Machine-learning estimates, not calculations

- diamond cubic Si [Fd-3m], As on Si's site next to interstitial Na: ML-predicted HSE06 E_b (energy released on pairing) for Fermi level at the valence band maximum -0.46 eV
- wurtzite ZnO [P63mc, no. 186], complex formed by a vacancy on the Zn sublattice and substitutional B on the Zn site: ML-HSE06 E_b (energy released on pairing) for (B_Zn–V_Zn) (q = -1) formed from B_Zn (q = +1) + V_Zn (q = -2) 1.38 eV
- wurtzite GaN [P63mc], Sn on Ga's site next to Y on Ga's site: surrogate HSE06 E_b (energy released on pairing) for (Sn_Ga–Y_Ga) (q = +1) formed from Sn_Ga (q = +1) + Y_Ga (q = 0) -0.03 eV
- h-BN [P63/mmc], Re on B's site next to Y on B's site: ML-HSE06 E_b (energy released on pairing) for neutral pair from neutral constituents 0.86 eV
- zinc-blende SiGe, As_Si-C_Ge complex, an ordered alloy: ML-HSE06 E_b (energy released on pairing) for (As_Si–C_Ge) (q = 0) formed from As_Si (q = +1) + C_Ge (q = 0) + e⁻ 0.16 eV
- β-Ga2O3, N_O-Nb_Ga complex: ML-HSE06 E_b (energy released on pairing) for (N_O–Nb_Ga) (q = 0) formed from N_O (q = -1) + Nb_Ga (q = +1) 0.65 eV
- hexagonal La2O3, Al_La-N_i complex: surrogate HSE06 E_b (energy released on pairing) for (Al_La–N_i) (q = +2) formed from Al_La (q = 0) + N_i (q = +2) 0.9 eV
- monoclinic HfO2 [P21/c], O_Hf-Li_i complex: ML-estimated HSE06 E_b (energy released on pairing) for (O_Hf–Li_i) (q = 0) formed from O_Hf (q = -1) + Li_i (q = +1) 1.54 eV
- Si2N2O [Cmc21], Al_Si-As_O complex: estimated HSE06 E_b (energy released on pairing) for (Al_Si–As_O) (q = +1) formed from Al_Si (q = 0) + As_O (q = +1) 1.97 eV
- wurtzite BeO [P63mc], Na on Be's site next to interstitial H: surrogate HSE06 E_b (energy released on pairing) for neutral pair from neutral constituents 6.6 eV
- zircon (ZrSiO4), P_Zr-Y_Si complex: ML-estimated HSE06 E_b (energy released on pairing) for (P_Zr–Y_Si) (q = +2) formed from P_Zr (q = +1) + Y_Si (q = +1) 1.14 eV
- hexagonal GeO2, sodium at an interstitial site complexed with vanadium at an interstitial site: ML-predicted HSE06 E_b (energy released on pairing) for (Na_i–vanadium_i) (q = +2) formed from Na_i (q = +1) + vanadium_i (q = +1) -0.43 eV
- 3C-SiC [F-43m], N on Si's site next to Pt on C's site: ML-predicted HSE06 E_b (energy released on pairing) for (N_Si–Pt_C) (q = +1) formed from N_Si (q = +1) + Pt_C (q = 0) 2.22 eV
- Ge, P_Ge-Zn_Ge complex: ML-HSE06 E_b (energy released on pairing) for (P_Ge–Zn_Ge) (q = -1) formed from P_Ge (q = +1) + Zn_Ge (q = -2) 0.9 eV
- α-quartz SiO2 [P3221], C_O-Re_Si complex: surrogate HSE06 E_b (energy released on pairing) for (C_O–Re_Si) (q = -2) formed from C_O (q = -2) + Re_Si (q = 0) 1.59 eV
- GaAs, gallium-site indium complexed with vanadium at an interstitial site: ML-estimated HSE06 E_b (energy released on pairing) for (In_Ga–vanadium_i) (q = +2) formed from In_Ga (q = 0) + vanadium_i (q = +2) 0.06 eV
- rutile TiO2, Mn_Ti-Te_O complex: ML-estimated HSE06 E_b (energy released on pairing) for (Mn_Ti–Te_O) (q = 0) formed from Mn_Ti (q = 0) + Te_O (q = 0) 0.29 eV
- θ-Al2O3, H_i-N_i complex: surrogate HSE06 E_b (energy released on pairing) for neutral pair from neutral constituents 4.23 eV
- α-SnO, Mg_Sn-Fe_i complex: ML-HSE06 E_b (energy released on pairing) for Fermi level at the conduction band minimum 1.6 eV
- HfZrO4 [Pc], Ga_O-Si_Hf complex, an ordered alloy: estimated HSE06 E_b (energy released on pairing) for neutral pair from neutral constituents 2.13 eV
- beta-Si3N4, Fe_Si-V_Si complex: ML-predicted HSE06 E_b (energy released on pairing) for (Fe_Si–V_Si) (q = -3) formed from Fe_Si (q = -1) + V_Si (q = -2) -0.18 eV
- zinc-blende InP [F-43m], Cu on In's site next to Mn on In's site: surrogate HSE06 E_b (energy released on pairing) for Fermi level at the conduction band minimum -0.57 eV
- rhombohedral LaAlO3 [R-3c], Be on Al's site next to interstitial Na: ML-estimated HSE06 E_b (energy released on pairing) for neutral pair from neutral constituents 5.2 eV
- AlN, Na_Al-Ni_i complex: surrogate HSE06 E_b (energy released on pairing) for (Na_Al–Ni_i) (q = 0) formed from Na_Al (q = -1) + Ni_i (q = +1) 2.54 eV